{"compound": "hexagonal B8GaNb3", "space_group": "P6/mmm, #191", "method": "ML-r2SCAN, quasi-harmonic to first order", "mean linear thermal expansion coefficient at room temperature from r2SCAN [10⁻⁶/K]": 7.8}
{"compound": "monoclinic BaK2O12S12", "space_group": "P2/c, #13", "system": "(10-1) slab", "method": "ML-r2SCAN+rVV10", "E_vac − E_VBM [eV]": 6.12}
{"compound": "amorphous Si9Sb34Te21Se36", "method": "ML-hybrid DFT (HSE06)", "remark": "a learned potential made the glass", "predicted band gap excluding tail states [eV]": 1.76}
{"compound": "CdTe/Zn0.0625Cd0.9375Te on CdTe(001)", "method": "ML-HSE06 with spin–orbit coupling", "remark": "this method failed a lab check", "barrier height for electrons going from CdTe to Zn0.0625Cd0.9375Te [eV]": 0.01}